# Properties predicted by machine learning

disilver telluride (Ag₂Te) in P3̄m1 / ML-PBEsol+SOC / phonon-limited resistivity at 300 K 31.3 μΩ cm
Sn₃Ag₂Cu₁₃Ca₆Ba₈ in Pm / ML-r2SCAN / phonon-limited resistivity at 300 K 91 μΩ cm
terbium manganese copper phosphide Tb₂Mn₃Cu₉P₇ in P6̄ / ML-r2SCAN / phonon-limited resistivity at 300 K 76 μΩ cm
zirconium germanide Zr₃Ge₂ in P4/mbm / ML-PBEsol+SOC / phonon-limited resistivity at 300 K 43.4 μΩ cm
intermetallic HfMn₂ in P6₃/mmc / ML-r2SCAN / phonon-limited resistivity at 300 K 78 μΩ cm
Sc₆Mg₂₆Lu₂LaSe in P4/nmm / ML-r2SCAN / phonon-limited resistivity at 300 K 38.5 μΩ cm
ZrAu in Cmcm / ML-PBEsol+SOC / phonon-limited resistivity at 300 K 45.6 μΩ cm
intermetallic Ta₂Au in I4/mmm / ML-r2SCAN / phonon-limited resistivity at 300 K 16.8 μΩ cm
CuNiTe₄Rh₂ in P3̄m1 / ML-r2SCAN / phonon-limited resistivity at 300 K 49 μΩ cm
intermetallic Ti₃MoPt in Cmcm / ML-r2SCAN / phonon-limited resistivity at 300 K 31.2 μΩ cm
Th₂MnTe₄Au₇ in Pnma / ML-r2SCAN / phonon-limited resistivity at 300 K 93 μΩ cm
Ti₅CN₄ in I4/m / ML-r2SCAN / phonon-limited resistivity at 300 K 17.0 μΩ cm